Machine-learning estimates, not calculations

crystal, theory, remark, W_sep [J/m²]
film of Mg(0001) on scheelite-structured BaWO4(101), ML-predicted r²SCAN+rVV10, this method failed a lab check: a work of adhesion's change between two substrates, 0.4
Nb2GaC(0001) deposited on Nd2O2S(0001), ML-predicted r²SCAN+rVV10, this method failed a lab check: work of separation, 2
Sc3InN(111) deposited on LaTe(100), ML-predicted r²SCAN+rVV10, -, 1.4
I41/amd Sn(100) on Fd-3m MgAl2O4(111), ML-predicted r²SCAN+rVV10, this method failed a lab check: work of separation, 1.8
Li(111) deposited on SrCuAs(11-20), ML-predicted r²SCAN+rVV10, this method failed a lab check: work of separation, 1.3
film of Rh(111) on FeB-structured TiSi(001), ML-predicted r²SCAN+rVV10, "this method has passed no lab check, and failed one on pairs that react", 4.5
Ag(111) deposited on ZrAl3(101), ML-predicted r²SCAN+rVV10, -, 2.3
Pt2Si(100) deposited on Nb5Se4(110), ML-predicted r²SCAN+rVV10, -, 1.5